Estimated by a model fitted to DFT

- h-BN (P63/mmc), B on N's site next to La on B's site: ML-predicted HSE06 binding energy E_b (isolated defects minus complex) for (B_{N}-La_{B})^• from B_{N}^× + La_{B}^• 2.83 eV
- cuprite red copper oxide, Sb_{Cu}-P_{Cu}: ML-estimated HSE06 binding energy E_b (isolated defects minus complex) for (P_{Cu}-Sb_{Cu})^× from P_{Cu}^× + Sb_{Cu}^× 0.51 eV